## two-layer SnBr<sub>4</sub>O<sub>12</sub> slab
ML-r2SCAN+rVV10 results
remark: this method failed a lab check
work of adhesion: 0.456 J m⁻²

## two-layer MoCo<sub>2</sub>Se<sub>4</sub> slab
ML-r2SCAN+rVV10 results
remark: this method failed a lab check
work of adhesion: 0.353 J m⁻²

## two-layer FeMoTe<sub>4</sub> slab
ML-r2SCAN+rVV10 results
remark: this method failed a lab check
work of adhesion: 0.355 J m⁻²

## bilayer TaOsSe4
ML-r2SCAN+rVV10 results
remark: this method failed a lab check
work of adhesion: 0.356 J m⁻²

## two-layer MgWReO<sub>6</sub> slab
ML-r2SCAN+rVV10 results
remark: this method failed a lab check
work of adhesion: 0.477 J m⁻²

## bilayer InGeTe
ML-r2SCAN+rVV10 results
remark: this method failed a lab check
work of adhesion: 0.253 J m⁻²

## two-layer Nb<sub>2</sub>GeTe<sub>4</sub> slab
ML-r2SCAN+rVV10 results
remark: this method failed a lab check
work of adhesion: 0.328 J m⁻²

## two-layer Nb<sub>2</sub>Te<sub>6</sub>I slab
ML-r2SCAN+rVV10 results
remark: this method failed a lab check
work of adhesion: 0.309 J m⁻²

## two-layer PbBi<sub>2</sub>Se<sub>4</sub> slab
ML-r2SCAN+rVV10 results
remark: this method failed a lab check
work of adhesion: 0.294 J m⁻²

## bilayer VO(OH)2
ML-r2SCAN+rVV10 results
remark: this method failed a lab check
work of adhesion: 0.933 J m⁻²

## two-layer WS<sub>2</sub> slab
ML-r2SCAN+rVV10 results
remark: this method failed a lab check
work of adhesion: 0.344 J m⁻²

## two-layer WAg<sub>2</sub>Se<sub>4</sub> slab
ML-r2SCAN+rVV10 results
remark: this method failed a lab check
work of adhesion: 0.280 J m⁻²

## bilayer NbFeTe2
ML-r2SCAN+rVV10 results
remark: this method failed a lab check
work of adhesion: 0.356 J m⁻²

## two-layer ZrTe<sub>3</sub> slab
ML-r2SCAN+rVV10 results
remark: this method failed a lab check
work of adhesion: 0.376 J m⁻²

## bilayer BiS2
ML-r2SCAN+rVV10 results
remark: this method failed a lab check
work of adhesion: 0.374 J m⁻²

## two-layer CuI slab
ML-r2SCAN+rVV10 results
remark: this method failed a lab check
work of adhesion: 0.255 J m⁻²

## two-layer NbRuS<sub>4</sub> slab
ML-r2SCAN+rVV10 results
remark: this method failed a lab check
work of adhesion: 0.373 J m⁻²

## two-layer CaCl<sub>2</sub>(H<sub>2</sub>O)<sub>2</sub> slab
ML-r2SCAN+rVV10 results
remark: this method failed a lab check
work of adhesion: 0.410 J m⁻²

## two-layer As<sub>2</sub>S<sub>2</sub>Se slab
ML-r2SCAN+rVV10 results
remark: this method failed a lab check
work of adhesion: 0.298 J m⁻²

## bilayer TiTeSe
ML-r2SCAN+rVV10 results
remark: this method failed a lab check
work of adhesion: 0.331 J m⁻²

## two-layer Sr<sub>2</sub>CoO<sub>2</sub>Br<sub>2</sub> slab
ML-r2SCAN+rVV10 results
remark: this method failed a lab check
work of adhesion: 0.334 J m⁻²

## two-layer NbPtAs<sub>5</sub> slab
ML-r2SCAN+rVV10 results
remark: this method failed a lab check
work of adhesion: 0.435 J m⁻²

## bilayer SnCPH3O3
ML-r2SCAN+rVV10 results
remark: this method failed a lab check
work of adhesion: 0.205 J m⁻²

## two-layer MgIn<sub>2</sub>Te<sub>4</sub> slab
ML-r2SCAN+rVV10 results
remark: this method failed a lab check
work of adhesion: 0.241 J m⁻²

## two-layer Hf<sub>5</sub>P<sub>2</sub>Te<sub>4</sub> slab
ML-r2SCAN+rVV10 results
remark: this method failed a lab check
work of adhesion: 0.379 J m⁻²

## bilayer IrOBr
ML-r2SCAN+rVV10 results
remark: this method failed a lab check
work of adhesion: 0.287 J m⁻²

## bilayer WS2 (group 160)
ML-r2SCAN+rVV10 results
remark: this method failed a lab check
work of adhesion: 0.344 J m⁻²

## two-layer Nb<sub>2</sub>SiTe<sub>4</sub> slab
ML-r2SCAN+rVV10 results
remark: this method failed a lab check
work of adhesion: 0.327 J m⁻²

## bilayer HfTiSe4
ML-r2SCAN+rVV10 results
remark: this method failed a lab check
work of adhesion: 0.306 J m⁻²

## bilayer MnBi2Te4
ML-r2SCAN+rVV10 results
remark: this method failed a lab check
work of adhesion: 0.301 J m⁻²

## two-layer TaCoTe<sub>4</sub> slab
ML-r2SCAN+rVV10 results
remark: this method failed a lab check
work of adhesion: 0.357 J m⁻²

## two-layer InSiS<sub>3</sub> slab
ML-r2SCAN+rVV10 results
remark: this method failed a lab check
work of adhesion: 0.242 J m⁻²